Estimates for ideal, clean interfaces

When TiSi2(111) [Fddd] deposited on rhombohedral Ba3Nb2O8(01-12) is calculated with surrogate r²SCAN+rVV10 (remark: this method failed a lab check: work of separation), the work of separation is 0.76 J/m².
We ran surrogate r²SCAN+rVV10 on rhombohedral MgCN2(01-12) deposited on tetragonal ThSiO4(110) and found that its work of separation is 1.15 J/m².
When hexagonal AlN(11-20) deposited on tetragonal SrCu2O2(100) is calculated with surrogate r²SCAN+rVV10, the work of separation is 2.62 J/m².
We ran surrogate r²SCAN+rVV10 on Pt(001) on Sr-ended SrZrO3(010) (orthorhombic perovskite structure) (remark: this method failed a lab check: a work of adhesion's change between two substrates) and found that its work of separation is 1.52 J/m².
When cubic Li(110) deposited on tetragonal CuBS2(101) is calculated with surrogate r²SCAN+rVV10 (remark: this method failed a lab check: work of separation), the work of separation is 1.61 J/m².
When tetragonal MoB(001) deposited on tetragonal NbP(001) is calculated with surrogate r²SCAN+rVV10, the work of separation is 4.52 J/m².
We ran surrogate r²SCAN+rVV10 on tetragonal AgAuF4(110) deposited on cubic SrTiO3(110) and found that its work of separation is 0.65 J/m².
We ran surrogate r²SCAN+rVV10 on CuPd(110) bonded to wurtzite-type GaN(10−10) (remark: this method failed its lab check) and found that its work of separation is 2.18 J/m².
We ran surrogate r²SCAN+rVV10 on P4/mmm CoPt(001) on P42/mcm AgTaF6(001) (remark: this method failed a lab check: work of separation) and found that its work of separation is 1.04 J/m².
We ran surrogate r²SCAN+rVV10 on trigonal Ti6O(0001) deposited on hexagonal Os(10-11) and found that its work of separation is 6.89 J/m².
We ran surrogate r²SCAN+rVV10 on P4/nmm BaHfN2(001) on F-43m VFeSb(100) and found that its work of separation is 1.91 J/m².
When cubic Ir(111) deposited on cubic AlAs(110) is calculated with surrogate r²SCAN+rVV10 (remark: this method failed a lab check: work of separation), the work of separation is 2.82 J/m².
When tetragonal In(001) deposited on rhombohedral RbHoSe2(10-11) is calculated with surrogate r²SCAN+rVV10 (remark: this method failed a lab check: work of separation), the work of separation is 0.5 J/m².
When orthorhombic YBO3(100) deposited on orthorhombic Ca2SnO4(010) is calculated with surrogate r²SCAN+rVV10, the work of separation is 1.24 J/m².
When orthorhombic RuB2(110) deposited on tetragonal Si3Ge(112) [diamond structure (110)] is calculated with surrogate r²SCAN+rVV10 (remark: this method failed a lab check: work of separation), the work of separation is 3.06 J/m².
When rhombohedral Sb(0001) deposited on cubic TiN(100) is calculated with surrogate r²SCAN+rVV10, the work of separation is 0.67 J/m².
We ran surrogate r²SCAN+rVV10 on I4/mcm Hf2Si(001) on Pm-3m TiIr3(110) and found that its work of separation is 5.73 J/m².
We ran surrogate r²SCAN+rVV10 on Pm-3m YbHg(111) on P63mc PbI2(0001) (remark: this method failed a lab check: work of separation) and found that its work of separation is 0.76 J/m².
We ran surrogate r²SCAN+rVV10 on TiAl(101) bonded to TaN-ended TaN(0001) (ε-TaN type) (remark: this method has passed no lab check, and failed one on pairs that react) and found that its work of separation is 3.44 J/m².
When Im-3m W(110) on Pa-3 MgSe2(100) is calculated with surrogate r²SCAN+rVV10 (remark: this method failed a lab check: work of separation), the work of separation is 2.56 J/m².
When cubic HoS(100) deposited on tetragonal WO3(001) is calculated with surrogate r²SCAN+rVV10 (remark: this method failed a lab check: work of separation), the work of separation is 1.52 J/m².
When orthorhombic InS(100) deposited on cubic Li3Sb(110) is calculated with surrogate r²SCAN+rVV10, the work of separation is 0.84 J/m².
We ran surrogate r²SCAN+rVV10 on cubic HoRh(111) deposited on cubic Cs2PtCl6(111) (remark: this method failed a lab check: work of separation) and found that its work of separation is 1.44 J/m².
When Pm-3m LaPb3(100) on Pm-3m MgAu(110) is calculated with surrogate r²SCAN+rVV10, the work of separation is 1.45 J/m².